Approximate values from a learned model for known or invented materials:

[ML-r2SCAN+U] Sr2W3O10(10-10) (P-31m), from the bulk band edges: ionization potential (IP) = 4.6 eV
[ML-r2SCAN with HSE06 band edges] SnSiO4 (P3121), F on O's site (remark: further charges may be stable): ε(0/+) − E_v = 3.8 eV
[ML-r2SCAN+rVV10] Cu2Sb2S5(10-11) (P-3m1): WF = 5.2 eV
[ML-r2SCAN meta-GGA] LiLaLuBiO6 (P21), at a temperature of 300 K: lattice thermal conductivity κ_pure of isotopically pure material = 2.4 W/mK
[ML-DFT (PBEsol)] SrV2O6 (P-31m): E_form = -2.6 eV/atom
[ML-r2SCAN+rVV10] BaSnSeS (Pnna): modulus of elasticity in shear = 16 GPa
[an ML model of a dielectric-dependent hybrid+SOC] β-AlGaO3/β-AlIn0.25Ga0.75O3 on β-Ga2O3(−201) (remark: this method failed a lab check): valence-band offset (β-AlGaO3 minus β-AlIn0.25Ga0.75O3) = -0.1 eV
[ML-r2SCAN meta-GGA] Fr2RuO2F4 (C2/m): optical dielectric constant = 2.8
[ML-r2SCAN+rVV10 with HSE06 band edges] Fm-3m LaSb(100) on R-3m YOF(0001) (remark: this method failed a lab check): Schottky barrier height for electrons = 2.1 eV
[an ML model of the study of adsorption in HSE06 (starting from r2SCAN's structures)] Tm3WRu4(100) (I4/mmm): hybrid-DFT (HSE06) adsorption energy for *O = -2.1 eV
[ML-r2SCAN+rVV10] glassy 40.8La2O3-59.2TiO2 (mol%) (remark: a learned potential made the glass): formation energy per atom = -3.6 eV/atom
[ML-r2SCAN+rVV10 with HSE06 band edges] Pnma SrRuO3 (010)/Pna21 BiInO3 (110) interface (remark: this method failed a lab check): Schottky barrier height for electrons = 1.9 eV
[ML-r2SCAN meta-GGA] YSbO4 (P21/c): optical dielectric constant = 4.0
[ML-HSE06 hybrid DFT] Mg4Al9Fe13O39 (Im-3): estimated electronic band gap = 0.0 eV
[ML-r2SCAN meta-GGA] Sc3MoN4 (Pm-3m): E_form = -1.8 eV/atom
[ML-r2SCAN meta-GGA] Pu8Sn3Ir4OsO32 (P-1): E_form = -2.4 eV/atom
[ML-r2SCAN with HSE06's shift] glassy Ge28P57Se15 (remark: a learned potential made the glass; this method failed a lab check): estimated Tauc bandgap E_g = 1.0 eV
[ML-r2SCAN meta-GGA] MgTa6O16 (Pm): estimated electronic band gap = 3.2 eV
[ML-r2SCAN meta-GGA] BeGeAs2 (I-42d): mean linear CTE at 300 K = 6 10⁻⁶/K
[ML-r2SCAN meta-GGA] Si3S2B2(10-1) (P2/m): WF = 5.0 eV
[ML-r2SCAN meta-GGA] Y4TiS4Se4 (C2/m): bulk modulus = 49 GPa
[ML-r2SCAN meta-GGA] AuInCr4Se8 (F-43m), Au and In on each other's sites, charge: 0: formation energy of a pair of neighbouring anti-site defects = 0.6 eV
[ML-r2SCAN+rVV10] P-6m2 ZrTe (10-10) on a P3221 SiO2 (10-10) substrate (remark: this method failed a lab check): work of separation = 0.9 J/m^2
[ML-r2SCAN+rVV10] SbAsSe3(301) (Pnma): surface energy σ = 0.3 J/m^2